Ca5GeMoO9 [P1, triclinic] was studied in ML-r2SCAN, where its estimated band gap volume deformation potential equals 0.51 eV.

Within ML-r2SCAN, LiMo2BiO8 [C2/c] is found to have an estimated band gap volume deformation potential of 4.29 eV.

Within ML-r²SCAN+rVV10, P4O7Pt [P-1, triclinic] is found to have an estimated band gap volume deformation potential of 1.57 eV.

Within ML-r²SCAN+rVV10, NOF3 [I41/a, tetragonal] is found to have an estimated band gap volume deformation potential of 0.13 eV.

Rb3CaMn2F12 [P21/c, monoclinic] was studied in ML-r²SCAN+U, where its estimated band gap volume deformation potential equals 0.81 eV.

Within ML-r²SCAN+rVV10, SrMgSe2 [R32, rhombohedral] is found to have an estimated band gap volume deformation potential of 0.19 eV.

HfMnO4 [P21212] was studied in ML-r2SCAN, where its estimated band gap volume deformation potential equals -5.50 eV.

Ta12MoO33 [P1, triclinic] was studied in ML-r2SCAN, where its estimated band gap volume deformation potential equals -1.30 eV.

RaZn(MoO4)2 [R-3] was studied in ML-r2SCAN, where its estimated band gap volume deformation potential equals 0.82 eV.

Within ML-r2SCAN, Nb3O7F [Cmmm, orthorhombic] is found to have an estimated band gap volume deformation potential of -2.49 eV.

Li2Zn(PO4)(OH) [P21/c, monoclinic] was studied in ML-r2SCAN, where its estimated band gap volume deformation potential equals -3.06 eV.

BaGdAgTeS2 [Cmcm, orthorhombic] was studied in ML-r²SCAN+rVV10, where its estimated band gap volume deformation potential equals -0.92 eV.